None of the values below was calculated or measured; each is a machine-learned estimate of what the named method would yield. Some random noise has been added.

Density functional theory with ML-r2SCAN puts the interfacial work of separation for an overlayer of CoAl(110) on Mo-ended Mo3Si(001) (A15 structure) with S impurities at 7.7e14 cm⁻² at the buried interface (remark: not checked against measurements) at 1.60 J/m².
For a system consisting of the NiAl(110)/CrB-type VB(101) junction incorporating Mg at an areal density of 3.0 nm^-2 (remark: not checked against measurements), the ML-r2SCAN work of separation is 2.1 J/m².
According to ML-r2SCAN+rVV10, the separation energy per unit area (after relaxation, impurity kept on the side that minimizes the energy) for the Ti(0001)/rutile-type ZnF2(100) stack with 11.0 S atoms per square nanometre between the layers (remark: this method has passed no lab check, and failed one on pairs that react) equals 0.8 J/m².
The short answer is that the ML-r2SCAN interfacial work of separation (both surfaces relaxed, impurity retained by the one that binds it more strongly) for an overlayer of Rh(111) on FeB-type TiSi(110) with F at a coverage of 1/3 ML at the buried interface (remark: not checked against measurements) is 2.74 J/m².
The ML-r2SCAN+rVV10 impurity-modified work of separation for the Ru(0001)/delafossite-type PdCoO2(01-12) boundary decorated with O at a dose of 8.7e14 cm^-2 (remark: this method has passed no lab check, and failed one on pairs that react) is 1.5 J/m2.
The table lists the ML-r2SCAN+rVV10 relaxed separation energy per unit area for Ir(111) on In2O3(0001) (corundum structure) with C at a dose of 1.1e15 cm^-2 between them (remark: this method failed a lab check: a work of adhesion's change between two substrates) as 1.7 J/m2.
If you need the relaxed interfacial work of separation for Hf-ended aluminium diboride-type HfB2(0001) coated with Sb(0001), with 9.8 Si atoms per square nanometre at the boundary (remark: not checked against measurements), ML-r2SCAN gives 0.4 J/m².
Note that the ML-r2SCAN+rVV10 relaxed adhesion energy (work per area to split the interface, minimized over which surface keeps the impurity) for N-ended ε-TaN-type TaN(11-21) coated with NiAl(110), with 7.1 Zr atoms per square nanometre at the boundary (remark: this method has passed no lab check, and failed one on pairs that react) is 2.4 J/m².
For the work of separation (relaxed separated slabs minus the joined interface, per unit area, with the impurity on its preferred side) for the Sc(0001)-on-Ta-ended CuAl2-type Ta2B(001) interface carrying Cl at a coverage of 0.45 ML (remark: this method has passed no lab check, and failed one on pairs that react), the ML-r2SCAN+rVV10 value is 1.57 J/m².
ML-r2SCAN+rVV10 predicts the relaxed work of separation (cost per unit area of detaching the film, with the impurity on the more favourable face) for a layer of Pd(111) on a substrate of TiO2(101) (rutile structure) with 1/2 ML of Ti sandwiched between them (remark: this method failed a lab check: a work of adhesion's change between two substrates) to be about 3.0 J/m².
Q: What is the ML-r2SCAN relaxed work of separation (impurity left on the energetically preferred surface) for Ag(111) on Ca-ended orthorhombic perovskite-type CaTiO3(010) with S at 0.53 monolayer coverage trapped beneath the film (remark: not checked against measurements)? A: 0.39 J/m².
With exchange and correlation described by ML-r2SCAN+rVV10, the separation energy per unit area (after relaxation, impurity kept on the side that minimizes the energy) for Ir(111) in contact with ZrO2(101) (tetragonal zirconia structure) across an interface containing 4.4 atoms of O per square nanometre (remark: this method failed a lab check: a work of adhesion's change between two substrates) is 1.3 J/m2.
